Rough figures, taken from calculations and perturbed at random

Formula; Case; Theory; Result
HfO2; Sn_Hf + V_Hf complex [-4], monoclinic; approximate r2SCAN; migration barrier (along [0 0 1]) 2.82 eV
theta-Al2O3; Hf on Al's site next to N on O's site; approximate HSE06; +2/+1 thermodynamic level (from VBM) 0.87 eV